Machine-learning estimates, not calculations

When P63/mmc Os(10-11) on I41/amd ScPO4(110) is calculated with ML-predicted r2SCAN+rVV10 (remark: this method failed a lab check: work of separation), the interfacial work of separation is 1.06 J/m².

When Pm-3m LaZn(100) on Pm-3m FeNi3(100) is calculated with ML-predicted r2SCAN+rVV10, the interfacial work of separation is 3.79 J/m².